Machine-learning estimates, not calculations

* R32 Ni3S2(10-11) on Fm-3m PbS(110): estimated r2SCAN+rVV10 (remark: this method failed a lab check: work of separation) work of separation 1 J/m²
* ruthenium aluminide (110)/antimony trioxide (100) stack: estimated r2SCAN+rVV10 (remark: this method failed a lab check: a work of adhesion's change between two substrates) work of separation 0.8 J/m²
* NaTl-type LiGa(100) on cubic zinc ferrite (100): estimated r2SCAN+rVV10 (remark: this method failed a lab check: work of separation) work of separation 2.5 J/m²
* P-3m1 Ag2F(10-10) on Pnma CsPbBr3(010): estimated r2SCAN+rVV10 (remark: this method failed a lab check: work of separation) work of separation 0.9 J/m²
* orthorhombic YGe(010) on cubic cesium bromide (110): estimated r2SCAN+rVV10 (remark: this method failed a lab check: work of separation) work of separation 0.5 J/m²
* tetragonal Hf<sub>3</sub>Ge<sub>2</sub>(110) on orthorhombic strontium zinc oxide (100): estimated r2SCAN+rVV10 (remark: this method failed a lab check: work of separation) work of separation 2.3 J/m²
* cubic Co<sub>2</sub>MnSi(110) on tetragonal Sr<sub>2</sub>ZnN<sub>2</sub>(001): estimated r2SCAN+rVV10 (remark: this method failed a lab check: work of separation) work of separation 1.1 J/m²
* bcc tungsten(110) on α-V<sub>3</sub>S(110): estimated r2SCAN+rVV10 work of separation 4.2 J/m²
* tetragonal tin(100) on half-Heusler ThNiSn(110): estimated r2SCAN+rVV10 (remark: this method failed a lab check: work of separation) work of separation 1.8 J/m²
* C40 niobium digermanide (0001) on cubic Laves phase PrPt<sub>2</sub>(111): estimated r2SCAN+rVV10 work of separation 3.1 J/m²
* cubic indium phosphide (111)B on tetragonal potassium tetrachloropalladate(II) (100): estimated r2SCAN+rVV10 work of separation 0.3 J/m²
* Pm-3m ZrRu(110) on P-62m Pd2Si(0001): estimated r2SCAN+rVV10 work of separation 3.6 J/m²
* hexagonal magnesium telluride (10-10) on monoclinic strontium dialuminate (110): estimated r2SCAN+rVV10 work of separation 1.4 J/m²
* orthorhombic Ir<sub>2</sub>Si(001) on Heusler Co<sub>2</sub>FeSi(111): estimated r2SCAN+rVV10 work of separation 4.3 J/m²
* cubic LaPd<sub>3</sub>(110) on hexagonal Zr<sub>5</sub>Si<sub>3</sub>(10-11): estimated r2SCAN+rVV10 work of separation 3.7 J/m²
* cubic SrPd<sub>2</sub>(100) on fcc platinum(100): estimated r2SCAN+rVV10 work of separation 3.6 J/m²